Assume the ML-estimated formation enthalpy of ScCdSiO4F is -3.10 eV/atom.